* Ta in Fd-3m, dilute Ga solute: ML-DFT (r2SCAN) solution energy E_sol (elemental solute reference) -0.55 eV